Surrogate-model predictions

Task: estimate the ML-predicted HSE06 result for P on the O site next to a N interstitial in monoclinic HfO2.
Answer: complex binding energy (isolated defects minus complex) for P_O^{-1} + N_i^{-3} → (P_O–N_i)^{-4} -0.34 eV

Task: estimate the surrogate HSE06 result for As on the Si site next to Fe on the Si site in 4H-SiC (space group P63mc, no. 186).
Answer: complex binding energy (isolated defects minus complex) for EF at the VBM -0.28 eV